Estimates, from a fitted model

Columns: ML-estimated lattice constant c [ångströms]; ML-estimated shear modulus [GPa]; ML-estimated thermal conductivity [W/(cm K)]; ML-estimated Debye temperature [K]
Zn5P3O12F (space group P6_3/m) = 6.97, 40.6, 0.023, 459
Sr2CoNiO6 (space group R-3c) = 10.46, 49.1, 0.026, 386
Ti2.984Al0.964Si0.0416Ge0.0104 (space group P6_3/mmc) = 5.20, 58, 0.078, 493
CsPrTe2 (space group R-3m) = 27.93, 15.8, 0.012, 160
ScF2 (space group P6/mmm) = 5.19, 40.9, 0.10, 469
K2LaN2O7 (space group I4/mmm) = 12.60, 14.5, 0.012, 288
Ca17Ho16Zn8Pt4O57 (space group I4/m) = 5.77, 62, 0.015, 409
CeFe2Si2 (space group I4/mmm) = 10.10, 68, 0.064, 398
Cu8Eu3In4 (space group P6_3mc) = 7.53, 28.3, 0.29, 216
BiCu3Ga3 (space group P6_3/m) = 6.88, 30.7, 0.21, 239
ScCo2B2Si (space group I4/mmm) = 4.904, 117, 0.17, 639
K2Cr2VHO10 (space group P31) = 9.26, 13.7, 0.014, 297
EuBa1.6Sr0.4Bi2S4F4 (space group I4/mmm) = 21.53, 27.3, 0.011, 236
Sc6Co0.9Ga0.1Te2 (space group P-62m) = 3.366, 37.4, 0.025, 286